Output of a DFT surrogate for known or invented materials (not first-principles results)

rhombohedral Mg8Zr10SeN13O4 (space group #166)
functional: ML-DFT (r2SCAN)
bulk modulus K: 194 GPa

SrMg7AlSn2Au3 (space group R3m)
functional: ML-DFT (r2SCAN)
Drude plasma frequency: 4.11 eV

monoclinic Hf2TiNi2Pt2P4 (space group #6)
functional: ML-DFT (r2SCAN)
bulk modulus K: 173 GPa

tetragonal Li2CaGeO4 (space group #121), Ni dopant on a Li site, in the growth limit that most favours this defect
functional: ML-r²SCAN with HSE06 band edges
remark: further charges may be stable
energy of defect formation with the Fermi level at the gap centre: 0.85 eV